Output of a DFT surrogate for possibly hypothetical materials (not calculations):

an ML model of a dielectric-dependent hybrid+SOC gives the interface of Ag₀.₅K₀.₅TaO₃ with NaSb₀.₅Ta₀.₅O₃, coherently strained to (001)-oriented NaTa₀.₅Sb₀.₅O₃ (remark: this method failed a lab check) a valence-band edge of K₀.₅Ag₀.₅TaO₃ above that of NaTa₀.₅Sb₀.₅O₃ of 1.12 eV. an ML model of a dielectric-dependent hybrid+SOC predicts that the interface of β-Al₁.₂₅In₀.₂₅Ga₀.₅O₃ with β-Ga₁.₅Al₀.₅O₃, coherently strained to (010)-oriented β-Al₀.₇₅In₀.₂₅GaO₃ (remark: this method failed a lab check) has a valence-band edge of β-Al₁.₂₅In₀.₂₅Ga₀.₅O₃ above that of β-Al₀.₅Ga₁.₅O₃ of -0.23 eV.